Machine-learning estimates, not calculations

Al2O3 [R-3c], interstitial As [+1], corundum by ML-estimated r2SCAN -> migration barrier 2.16 eV
wurtzite AlN, Hf interstitial in charge state +2 by estimated r2SCAN -> rate-limiting migration barrier 1.97 eV
B3 AlAs, Cu atom at an interstitial site beside Br substituting for As by ML-predicted HSE06 -> fixed-charge binding energy for Br_As(0) + Cu_i(+1) → Br_As–Cu_i(+1) 0.49 eV
wurtzite ZnO, nearest-neighbour pair of Re on the Zn sublattice and the Mn_i defect by ML-HSE06 (remark: shallow levels aren't counted) -> thermodynamic +4/+3 level above the valence band 0.77 eV
GaSb [F-43m], Mo migration by the interstitial mechanism, zinc-blende, charge +3 by estimated HSE06 -> hopping barrier for long-range diffusion 1.59 eV
HfZrO4 [Pc], Y on Hf's site next to interstitial N, an ordered alloy by ML-HSE06 -> pair binding energy for a Fermi level at the conduction band's bottom 0.01 eV
bixbyite In2O3, one Hf atom in place of a host In atom and Sc on the In sublattice side by side by ML-predicted HSE06 -> fixed-charge binding energy for Hf_In(+1) + Sc_In(0) → Hf_In–Sc_In(+1) 0.08 eV
zinc-blende GaAs [F-43m], Ca_Ga-V_Ga complex by estimated HSE06 (remark: shallow levels aren't counted) -> -2/-3 thermodynamic level (from VBM) 0.87 eV